Surrogate-model predictions

P-62m TaN(11-20) on P4/nmm LaCuOSe(100) by surrogate r2SCAN+rVV10 (remark: this method failed a lab check: work of separation) → work per unit area to separate the interface into two free surfaces 0.94 J/m²
MgB4(101) (Pnma) on top of GaN(100) (F-43m) by surrogate r2SCAN+rVV10 → work per unit area to separate the interface into two free surfaces 4.14 J/m²
Fd-3m Ge(111) on R-3 La4Ti3O12(01-12) by surrogate r2SCAN+rVV10 → work per unit area to separate the interface into two free surfaces 1.07 J/m²
P63/mmc Cd(0001) on Pm-3m YbIn(111) by surrogate r2SCAN+rVV10 → work per unit area to separate the interface into two free surfaces 1.51 J/m²